Output of a DFT surrogate for materials that may not exist (not calculations):

At the ML-r2SCAN meta-GGA level, trigonal Ba$_9$Ti$_3$Pd$_7$ in P3$_1$21 shows a longitudinal sound speed of 2.7 km/s.

According to ML-r2SCAN meta-GGA, monoclinic CaYRh$_2$N$_2$ in P2/m has an interband ε2 (1 eV) of 17.

At the ML-r²SCAN+U and HSE06 level, MgCrSF5 in P1 shows an electronic polarisability of 9 Å³ per formula unit.

According to ML-r²SCAN+rVV10 and r²SCAN, triclinic Y$_3$Ag$_3$Te$_3$SO$_2$ in P$\bar{1}$ has a highest polar longitudinal frequency of 529 cm-1.

According to ML-r2SCAN meta-GGA, trigonal AgSAsO$_6$ in P$\bar{3}$1c has a predicted least direct gap with spin-orbit coupling of 1.6 eV.

According to ML-r²SCAN+rVV10 and r²SCAN, Ge2S5O2F3 in C2 has a highest polar longitudinal frequency of 935 cm-1.

According to ML-r2SCAN meta-GGA, rhombohedral Y$_4$MgFe$_2$Cu in R$\bar{3}$m has an elastic constant (C12) of 42 GPa.

According to ML-r2SCAN meta-GGA, orthorhombic Ce(IrO$_4$)Br in Pnma has a hole density of states mass of 6 m_e.

At the ML-r2SCAN meta-GGA level, Al2InSi in Amm2 shows a cohesive energy with spin-orbit coupling of 3.4 eV/atom.

At the ML-r2SCAN meta-GGA level, AgZnGaS3 in C222 shows an elastic constant (C33) of 106 GPa.

According to ML-r2SCAN meta-GGA, tetragonal BeAl$_2$Te$_4$ in I$\bar{4}$ has a magnetic moment of 0.00 μB/atom.

At the ML-r²SCAN+rVV10 level, amorphous Hf72Al15Mg13 oxynitride with 32% N (remark: a learned potential made the glass) shows a mean bond length of 2.08 Å.

According to ML-r²SCAN+rVV10 shifted to the HSE06 gap, monoclinic CsSnAs$_2$S$_8$ in Cc has a predicted onset above band gap of 0.16 eV.

At the ML-HSE06 hybrid DFT level, triclinic Cu$_2$CdSiS$_4$ in P$\bar{1}$ shows a predicted least direct gap of 2.4 eV.

At the ML-r²SCAN+rVV10 level, triclinic HgGa$_2$Te$_2$O$_2$ in P1 shows a Young's modulus of 51 GPa.

According to ML-r2SCAN meta-GGA, Fe2CoMg3 in Cmmm has an interband ε2 (0.75 eV) of 37.